| crystal | symmetry | functional | result |
|---|---|---|---|
| tetragonal Ag₂BaGeS₄(110)/tetragonal BaZrN₂(001) interface | - | ML-r2SCAN+rVV10 with HSE06 band edges | valence offset (film less substrate) -0.29 eV |
| C₂₀H₂₀N₄ | No. 2 | ML-DFT (r2SCAN) | mean lattice thermal conductivity with one isotope of each element at 300 K by the Boltzmann equation in r2SCAN 2.24 W/(m K) |